compound  symmetry  system  theory  ionization energy [eV]
C₂₀H₁₅FN₂O₂ (001)  P1̄  -  ML-r2SCAN+rVV10  5.4
MnInO3  R3m  (11-20) surface  ML-r²SCAN  5.3
SbTeO₃ (101̄)  P1̄  -  ML-r2SCAN+rVV10  5.2
As₄S₅ (101̄)  P2₁/m  -  ML-r2SCAN+rVV10  6.0
Ga2AlP3  P2221  (100) surface  ML-r2SCAN+rVV10  5.8
RuS2  C2/c  (10-1) surface  ML-r²SCAN  5.3
ordered MgTe₀.₂₅Se₀.₇₅ (112̄0)  R3m  -  ML-r2SCAN+rVV10  5.9
KBr₂Cl (111)  Pnma  -  ML-r2SCAN+rVV10  6.3
Cs₂GeO₃ (111̄)  C2/m  -  ML-r2SCAN+rVV10  3.8
Na₂CdSiSe₄ (010)  Pmn2₁  -  ML-r2SCAN+rVV10  5.0
ordered Hg₀.₂₅Zn₀.₇₅Te (102)  I4̄2m  -  ML-r2SCAN+rVV10  5.3
Na3Zr2TiCr3S12  I-4  (103) surface  ML-r2SCAN+rVV10  5.4
Ag2ZnIn2S5  C2221  (011) surface  ML-r²SCAN  6.0
Li₂MgH₄ (110)  P4₁22  -  ML-r²SCAN  5.6
ordered Ge₀.₅Si₀.₅ZnN₂ (120)  Pmn2₁  -  ML-r²SCAN  5.5
In₂BN₃ (112̄0)  P6₁  -  ML-r²SCAN  5.1